Estimated by a model fitted to DFT

- monoclinic zirconium(IV) oxide, aluminum diffusing interstitially, q=+1: estimated hybrid DFT (HSE06) migration barrier 2.52 eV
- ZnTe (F-43m), Cr migration by the interstitial mechanism, zinc-blende, charge +3: ML-estimated DFT (r2SCAN) migration barrier 1.06 eV
- MgO (magnesium monoxide), migration of the P<sub>O</sub>–V<sub>O</sub> pair, q=+3: surrogate DFT (r2SCAN) migration barrier 2.45 eV
- bulk 2H-moly disulfide, tungsten diffusing interstitially, q=+2: ML-DFT (r2SCAN) migration barrier 1.27 eV
- rhombohedral lanthanum aluminium oxide, palladium diffusing interstitially, q=+3: ML-predicted DFT (r2SCAN) migration barrier 2.33 eV
- 3C-carborundum, vanadium diffusing interstitially, q=+2: ML-estimated DFT (r2SCAN) migration barrier 3.08 eV
- tetragonal tin(II) oxide, migration of the Te<sub>O</sub>–V<sub>O</sub> pair, q=0: estimated DFT (r2SCAN) migration barrier 2.26 eV
- rhombohedral lithium metatantalate, sulfur diffusing interstitially, q=-2: ML-estimated hybrid DFT (HSE06) migration barrier 1.12 eV
- HfO2 (P21/c), N migration by the interstitial mechanism, monoclinic, charge -1: ML-DFT (r2SCAN) migration barrier 1.99 eV
- AlAs (aluminium arsenide), migration of the S<sub>As</sub>–V<sub>As</sub> pair, q=-1: ML-predicted DFT (r2SCAN) migration barrier 2.6 eV
- Nb (columbium), boron diffusing interstitially: ML-predicted DFT (r2SCAN) migration barrier 0.98 eV
- TiN (titanium(III) nitride), migration of the Sn<sub>N</sub>–V<sub>N</sub> pair: surrogate DFT (r2SCAN) migration barrier 4.86 eV
- fluorite-type calcium difluoride, migration of the S<sub>F</sub>–V<sub>F</sub> pair, q=0: ML-predicted hybrid DFT (HSE06) migration barrier 1.8 eV
- Cu2O (Pn-3m), Co migration by the interstitial mechanism, cuprite, charge +1: ML-estimated DFT (r2SCAN) migration barrier 0.66 eV
- WC-type tantalum(III) nitride, migration of the In<sub>N</sub>–V<sub>N</sub> pair: estimated DFT (r2SCAN) migration barrier 5.43 eV
- β-gallium sesquioxide, silver diffusing interstitially, q=+2: ML-estimated hybrid DFT (HSE06) migration barrier 0.34 eV
- HfZrO4 (Pc), Ba migration by the interstitial mechanism, ordered ferroelectric, charge +2: ML-predicted DFT (r2SCAN) migration barrier 2.03 eV
- zircon-type hafnium(IV) silicate, migration of the As<sub>O</sub>–V<sub>O</sub> pair, q=+1: ML-DFT (r2SCAN) migration barrier 2.85 eV
- W (wolfram), migration of the Sr<sub>W</sub>–V<sub>W</sub> pair: ML-estimated DFT (r2SCAN) migration barrier 2.18 eV
- Si (elemental silicon), zirconium diffusing interstitially, q=0: ML-predicted DFT (r2SCAN) migration barrier 2.28 eV
- ZnO (zinc monoxide), migration of the C<sub>O</sub>–V<sub>O</sub> pair, q=+2: estimated DFT (r2SCAN) migration barrier 1.65 eV
- Ge (germanium), potassium diffusing interstitially, q=+1: estimated DFT (r2SCAN) migration barrier 1.32 eV
- orthorhombic nickel monosilicide, fluorine diffusing interstitially: ML-DFT (r2SCAN) migration barrier 0.55 eV
- rutile germanium(IV) oxide, bromine diffusing interstitially, q=+1: ML-estimated DFT (r2SCAN) migration barrier 0.62 eV